Output of a DFT surrogate for real and hypothetical materials (not calculations).

compound, symmetry, case, functional, remark, result
hexagonal Fe2CaGe3P5, #187, -, ML-r2SCAN, -, plasma frequency 2.20 eV
orthorhombic AuRb2Br3, #62, -, ML-r²SCAN+rVV10, -, electron effective mass m* 0.42 m₀
SiGe (Ge content 56.25%)/SiGe (Ge content 6.25%) heterostructure grown on Ge(001), -, -, ML-HSE06 + SOC, this method failed a lab check, barrier height for holes going from Si0.4375Ge0.5625 to Si0.9375Ge0.0625 0.23 eV
Cr3Fe on Si(110), -, -, ML-r²SCAN with HSE06 band edges, this method failed a lab check, φBn 0.46 eV
glassy 35.6Ga2O3·33.9Sc2O3·30.5MgO, -, -, an ML model of a learned potential, -, density (d) 3.96 g/cc
PbNbS4, C2/m, -, ML-r²SCAN+rVV10, -, plasma frequency 2.87 eV
SrSi contact on c-BN(001), -, -, ML-r2SCAN, -, interfacial energy per unit area (γ_int) 3.62 J m-2
hexagonal Ga5SrBa4Si, #187, -, ML-r2SCAN, -, bulk modulus 34.8 GPa
Sr3LaIn4, P4/mmm, (001) surface, ML-r2SCAN, -, work function 3.06 eV
trigonal LiC2N3, #152, -, ML-r²SCAN+rVV10, -, modulus of rigidity 13.6 GPa
trigonal BiCuV2O7, #149, (2-1-13) slab, ML-r2SCAN, -, valence band maximum below the vacuum level 5.51 eV
cubic Ga3Cu8Mg5, #221, -, ML-PBEsol, -, modulus of rigidity 43.3 GPa
tetragonal samarium oxybromide (SmOBr), #129, "point defect Br_i, under the most favorable growth conditions for the defect", ML-r²SCAN+rVV10 with HSE06 band edges, further charges may be stable, defect formation energy at mid-gap 4.22 eV
orthorhombic Ag2BaP2, #63, -, ML-r2SCAN, -, predicted VBM–CBM gap 0.00 eV
glassy 63.2Ga2O3·25.5Al2O3·11.3GeO2, -, -, ML-r2SCAN, a learned potential made the glass, zero-frequency dielectric constant 10.4
glassy 69.5Ta2O5·30.5SrO, -, -, ML-HSE06, a learned potential made the glass, predicted energy gap including band tails 4.65 eV
triclinic C18H20Ag2N8, #2, -, ML-r²SCAN and r²SCAN+rVV10, -, low-frequency dielectric constant 4.18
monoclinic Si6S2F12, #3, (110) slab, ML-r²SCAN+rVV10, -, surface energy 0.12 J m-2
orthorhombic Ga4SrSe7, #31, -, ML-r²SCAN+rVV10, -, bulk modulus 28.3 GPa
Ge(110)/TbPO4(100) interface, -, -, ML-r²SCAN+rVV10 with HSE06 band edges, 4f levels left out, barrier height for holes going from Ge to TbPO4 4.54 eV
triclinic ordered In0.5Al0.5N, #1, point defect Zr_Al, "an ML model of the study of a defect (r²SCAN+rVV10, against HSE06's band edges)", further charges may be stable, "energy of formation of the defect with the Fermi energy at the gap centre, in the growth limit that favours it -0.06 eV"
cubic CrZn2Ge, #225, (111) slab, ML-RPBE, -, E_ads of COOH (RPBE) -0.45 eV
orthorhombic magnesium tungstate (MgWO4), #63, "point defect Mg_i, under the most favorable growth conditions for the defect", ML-r²SCAN with HSE06 band edges, further charges may be stable, defect formation energy at mid-gap 0.54 eV
tetragonal SnAuRb2, #120, -, ML-r2SCAN, -, enthalpy of formation -0.31 eV per atom